ML-r²SCAN predicts that the (010) surface of Cd3Ti2O7 [Cmcm] has a surface energy of 0.98 J/m2.